Estimated by a model fitted to DFT

Formula & Case & Theory & Neutral-state association energy [eV] \\
\hline
ferroelectric orthorhombic HfO2 & As_O-Si_Hf complex & surrogate HSE06 & 1.77 \\